Machine-learning estimates, not calculations

estimated r²SCAN+rVV10 predicts that orthorhombic iridium monosilicide (101) on a zinc-blende aluminum antimonide (110) substrate (remark: this method failed a lab check: work of separation) has a work per unit area to separate the interface into two free surfaces of 1.7 J/m².
estimated r²SCAN+rVV10 gives P6/mmm ZrB2(10-11) on P4/mbm Nb3Si2(111) a work per unit area to separate the interface into two free surfaces of 3.8 J/m².
estimated r²SCAN+rVV10 gives fcc actinium (111) on a rhombohedral barium titanate (11-20) substrate (remark: this method failed a lab check: work of separation) a work per unit area to separate the interface into two free surfaces of 1.6 J/m².
estimated r²SCAN+rVV10 predicts that hexagonal LaGa<sub>2</sub> (10-11) on a bcc sodium (110) substrate has a work per unit area to separate the interface into two free surfaces of 1 J/m².